# Estimates from a network trained on simulations for materials that may not exist (not calculations)

With ML-r2SCAN+U, we obtain for K$_{3}$Na$_{5}$Mn$_{5}$Tl$_{2}$O$_{10}$ in P3, No. 143 a maximum local spin magnetic moment μ$_{spin}$ within a sphere of 3.9 μB.
Calculations on Fe$_{2}$Al$_{6}$Ge in C2/m, No. 12 with ML-r2SCAN meta-GGA yield a maximum local spin magnetic moment μ$_{spin}$ within a sphere of 1.4 μB.
Calculations on MoSb2F6 in P42/mnm with ML-r2SCAN+U yield a maximum local spin magnetic moment μ$_{spin}$ within a sphere of 1.8 μB.
With ML-r2SCAN meta-GGA, we obtain for Zn11NiTe2S14 in Cmc21 a maximum local spin magnetic moment μ$_{spin}$ within a sphere of 1.3 μB.
With ML-r2SCAN+U, we obtain for NiMn2F6 in P-1 a maximum local spin magnetic moment μ$_{spin}$ within a sphere of 4.2 μB.
With ML-r2SCAN meta-GGA, we obtain for MnAl$_{2}$Se$_{3}$S in P1, No. 1 a maximum local spin magnetic moment μ$_{spin}$ within a sphere of 4.3 μB.
With ML-r2SCAN meta-GGA, we obtain for Ra$_{2}$SrIrO$_{6}$ in Fm$\bar{3}$m, No. 225 a maximum local spin magnetic moment μ$_{spin}$ within a sphere of 1.2 μB.
Calculations on TaV$_{2}$In$_{2}$C$_{2}$ in P$\bar{3}$m1, No. 164 with ML-r2SCAN meta-GGA yield a maximum local spin magnetic moment μ$_{spin}$ within a sphere of 0.4 μB.
With ML-r2SCAN+U, we obtain for FeGeTaO$_{6}$ in P$\bar{3}$1c, No. 163 a maximum local spin magnetic moment μ$_{spin}$ within a sphere of 4.1 μB.
With ML-r2SCAN+U, we obtain for Pb$_{2}$Fe(BS$_{3}$)$_{2}$ in P$\bar{1}$, No. 2 a maximum local spin magnetic moment μ$_{spin}$ within a sphere of 3.5 μB.
With ML-r2SCAN meta-GGA, we obtain for Co5P3 in P63/mcm a maximum local spin magnetic moment μ$_{spin}$ within a sphere of 0.9 μB.
Calculations on La$_{7}$Al$_{2}$Ga$_{2}$Co$_{2}$ in Immm, No. 71 with ML-r2SCAN meta-GGA yield a maximum local spin magnetic moment μ$_{spin}$ within a sphere of 0.6 μB.
With ML-r2SCAN meta-GGA, we obtain for Mn$_{2}$Co$_{2}$NiPdSe$_{8}$ in R$\bar{3}$m, No. 166 a maximum local spin magnetic moment μ$_{spin}$ within a sphere of 3.9 μB.
With ML-r2SCAN meta-GGA, we obtain for Os$_{3}$IrAlSi$_{3}$ in R$\bar{3}$m, No. 166 a maximum local spin magnetic moment μ$_{spin}$ within a sphere of 0.4 μB.
With ML-r2SCAN+U, we obtain for BaMn2(As2O7)2 in P-1 a maximum local spin magnetic moment μ$_{spin}$ within a sphere of 3.3 μB.
With ML-r2SCAN+rVV10, we obtain for US2Br2 in P-1, No. 2 a maximum local spin magnetic moment μ$_{spin}$ within a sphere of 2.0 μB.
Calculations on Bi$_{4}$MgRu in I4cm, No. 108 with ML-r2SCAN meta-GGA yield a maximum local spin magnetic moment μ$_{spin}$ within a sphere of 0.5 μB.
With ML-r2SCAN meta-GGA, we obtain for NaPuSe4 in P4/mmm a maximum local spin magnetic moment μ$_{spin}$ within a sphere of 4.7 μB.
Calculations on Mn$_{2}$Co$_{3}$Si in Cmmm, No. 65 with ML-r2SCAN meta-GGA yield a maximum local spin magnetic moment μ$_{spin}$ within a sphere of 3.2 μB.
With ML-r2SCAN meta-GGA, we obtain for Pa$_{3}$MnAgPdPt$_{2}$ in P4/mmm, No. 123 a maximum local spin magnetic moment μ$_{spin}$ within a sphere of 3.8 μB.
Calculations on ordered CoAs$_{0.75}$P$_{0.25}$ in Pm, No. 6 with ML-r2SCAN meta-GGA yield a maximum local spin magnetic moment μ$_{spin}$ within a sphere of 0.6 μB.
Calculations on Mn$_{2}$Al$_{3}$Si in R32, No. 155 with ML-r2SCAN meta-GGA yield a maximum local spin magnetic moment μ$_{spin}$ within a sphere of 2.5 μB.
Calculations on LaMn$_{2}$Pt$_{3}$ in C2/m, No. 12 with ML-r2SCAN meta-GGA yield a maximum local spin magnetic moment μ$_{spin}$ within a sphere of 4.0 μB.
With ML-r2SCAN meta-GGA, we obtain for CrIrSi$_{2}$ in P2$_{1}$/m, No. 11 a maximum local spin magnetic moment μ$_{spin}$ within a sphere of 2.2 μB.
Calculations on Sc$_{4}$IrC$_{2}$Bi in P$\bar{6}$m2, No. 187 with ML-r2SCAN meta-GGA yield a maximum local spin magnetic moment μ$_{spin}$ within a sphere of 0.1 μB.
With ML-r2SCAN+U, we obtain for Ni$_{2}$V$_{2}$S$_{7}$ in C2/m, No. 12 a maximum local spin magnetic moment μ$_{spin}$ within a sphere of 1.0 μB.
With ML-r2SCAN meta-GGA, we obtain for CaNiPdP2 in I-4m2 a maximum local spin magnetic moment μ$_{spin}$ within a sphere of 0.4 μB.
Calculations on V$_{3}$MnGa$_{2}$ in Cmmm, No. 65 with ML-r2SCAN meta-GGA yield a maximum local spin magnetic moment μ$_{spin}$ within a sphere of 2.9 μB.
With ML-r2SCAN meta-GGA, we obtain for Ta$_{2}$Cr$_{4}$Zn$_{3}$N$_{3}$ in C2/c, No. 15 a maximum local spin magnetic moment μ$_{spin}$ within a sphere of 1.9 μB.
Calculations on La$_{3}$ScNi$_{4}$As$_{4}$ in P3m1, No. 156 with ML-r2SCAN meta-GGA yield a maximum local spin magnetic moment μ$_{spin}$ within a sphere of 0.3 μB.
With ML-r2SCAN+U, we obtain for Ra$_{2}$CuZnO$_{4}$ in P4/mmm, No. 123 a maximum local spin magnetic moment μ$_{spin}$ within a sphere of 0.5 μB.
Calculations on Sc$_{4}$CuIr in C2/c, No. 15 with ML-r2SCAN meta-GGA yield a maximum local spin magnetic moment μ$_{spin}$ within a sphere of 0.2 μB.